Task: estimate the ML-r2SCAN with HSE06 band edges result for Sc_Sb in double perovskite Ca2ScSbO6 (defect formation energy minimized over growth conditions) (remark: further charges may be stable).
Answer: formation energy with Fermi level in mid gap 0.24 eV

Q: What does an ML model of the study of a defect (r2SCAN+rVV10, against HSE06's band edges) give for P_S in monoclinic P8S9 in P2/c, No. 13 (remark: further charges may be stable)?
A: The defect's formation energy in mid-gap, under the growth that favours it is 1.41 eV.